Machine-learning estimates, not calculations

## cubic platinum(111) grown on tetragonal pentamolybdenum trisilicide (101)
estimated r²SCAN+rVV10 results
work of separation: 4.8 J/m²

## cubic platinum(110) grown on monoclinic Ta2Se3(10-1)
estimated r²SCAN+rVV10 results
work of separation: 1.8 J/m²

## Pnma SrNbO3(100) on Fddd Sc2Te3(001)
estimated r²SCAN+rVV10 results
remark: this method failed a lab check: work of separation
work of separation: 1.7 J/m²

## Fm-3m Ag(100) on I-42d CuInS2(103)
estimated r²SCAN+rVV10 results
remark: this method failed a lab check: work of separation
work of separation: 1.3 J/m²

## Fm-3m Rb2TeCl6(110) on R-3m Sr2NI(0001)
estimated r²SCAN+rVV10 results
work of separation: 0.4 J/m²

## tetragonal Ga2AsP(100) [zincblende (110)] grown on cubic gallium nitride (110)
estimated r²SCAN+rVV10 results
work of separation: 1.7 J/m²

## lead(001) on dimolybdenum nitride (001)
estimated r²SCAN+rVV10 results
remark: this method has passed no lab check, and failed one on pairs that react
work of separation: 1.7 J/m²

## hexagonal vanadium diboride (10-11) grown on tetragonal Cr5B3(112)
estimated r²SCAN+rVV10 results
work of separation: 4.7 J/m²

## cubic NbIr3(110) grown on orthorhombic Ru2Si(001)
estimated r²SCAN+rVV10 results
work of separation: 6 J/m²

## hexagonal manganese antimonide (10-10) grown on orthorhombic barium zinc oxysulfide (010)
estimated r²SCAN+rVV10 results
remark: this method failed a lab check: work of separation
work of separation: 0.5 J/m²

## Fd-3m ZrW2(100) on F-43m CuCl(100)
estimated r²SCAN+rVV10 results
remark: this method failed a lab check: work of separation
work of separation: 3.1 J/m²

## Pnma Ba3GeO(010) on C2/c CaAl4O7(110)
estimated r²SCAN+rVV10 results
work of separation: 1.9 J/m²

## P63/mmc Er(0001) on P-3m1 CaCd2P2(0001)
estimated r²SCAN+rVV10 results
remark: this method failed a lab check: work of separation
work of separation: 2 J/m²

## cubic Sc4C3(110) grown on orthorhombic lanthanum scandate (001)
estimated r²SCAN+rVV10 results
work of separation: 1.8 J/m²

## tetragonal dititanium nitride (210) grown on cubic sodium bromide (100)
estimated r²SCAN+rVV10 results
remark: this method failed a lab check: work of separation
work of separation: 0.6 J/m²

## trigonal platinum ditelluride (0001) grown on tetragonal silver gallium selenide (101)
estimated r²SCAN+rVV10 results
remark: this method failed a lab check: work of separation
work of separation: 0.4 J/m²